Output of a DFT surrogate for real and hypothetical materials (not calculations):

ML-HSE06 with spin–orbit coupling predicts that In0.9375Ga0.0625P/Al0.3125Ga0.6875As0.625Sb0.375 on In0.9375Ga0.0625P(110) (remark: this method failed a lab check) has a band offset VBM(In₀.₉₃₇₅Ga₀.₀₆₂₅P) − VBM(Al₀.₃₁₂₅Ga₀.₆₈₇₅As₀.₆₂₅Sb₀.₃₇₅) of -0.66 eV.

ML-HSE06 with spin–orbit coupling gives the interface of Hg₀.₁₈₇₅Cd₀.₆₈₇₅Mg₀.₁₂₅Se with In₀.₄₃₇₅Al₀.₅₆₂₅As₀.₃₇₅Sb₀.₆₂₅ (substrate: GaSb(001)) (remark: this method failed a lab check) a band offset VBM(Hg₀.₁₈₇₅Cd₀.₆₈₇₅Mg₀.₁₂₅Se) − VBM(In₀.₄₃₇₅Al₀.₅₆₂₅As₀.₃₇₅Sb₀.₆₂₅) of -1.01 eV.

ML-HSE06 with spin–orbit coupling gives the interface of In₀.₆₂₅Ga₀.₃₇₅As₀.₈₇₅Sb₀.₁₂₅ with AlAs (substrate: InP(001)) (remark: this method failed a lab check) a band offset VBM(In₀.₆₂₅Ga₀.₃₇₅As₀.₈₇₅Sb₀.₁₂₅) − VBM(AlAs) of 0.62 eV.

ML-HSE06 with spin–orbit coupling gives the interface of Si₁₋ₓGeₓ (x = 0.90625) with AlₓGa₁₋ₓAs (x = 0.6875) (substrate: Si₀.₂₅Ge₀.₇₅(110)) (remark: this method failed a lab check) a band offset VBM(Si₀.₀₉₃₇₅Ge₀.₉₀₆₂₅) − VBM(Al₀.₆₈₇₅Ga₀.₃₁₂₅As) of 0.96 eV.

ML-HSE06 with spin–orbit coupling predicts that the interface of In₀.₉₃₇₅Ga₀.₀₆₂₅As₀.₂₅P₀.₇₅ with Al₀.₇₅Ga₀.₂₅As₀.₅Sb₀.₅ (substrate: InP(001)) (remark: this method failed a lab check) has a band offset VBM(In₀.₉₃₇₅Ga₀.₀₆₂₅As₀.₂₅P₀.₇₅) − VBM(Al₀.₇₅Ga₀.₂₅As₀.₅Sb₀.₅) of -0.37 eV.

ML-HSE06 with spin–orbit coupling predicts that the interface of CdS₁₋ₓTeₓ (x = 0.625) with AlSb (substrate: CdTe(110)) (remark: this method failed a lab check) has a band offset VBM(CdS₀.₃₇₅Te₀.₆₂₅) − VBM(AlSb) of -0.68 eV.

ML-HSE06 with spin–orbit coupling gives the interface of GaAs with AlₓGa₁₋ₓN (x = 0.625) (substrate: AlN(0001)) (remark: this method failed a lab check) a band offset VBM(GaAs) − VBM(Al₀.₆₂₅Ga₀.₃₇₅N) of 1.59 eV.

ML-HSE06 with spin–orbit coupling gives In0.6875Ga0.3125As/Al0.125Ga0.875As0.375Sb0.625 on In0.625Al0.375As(001) (remark: this method failed a lab check) a band offset VBM(In₀.₆₈₇₅Ga₀.₃₁₂₅As) − VBM(Al₀.₁₂₅Ga₀.₈₇₅As₀.₃₇₅Sb₀.₆₂₅) of -0.39 eV.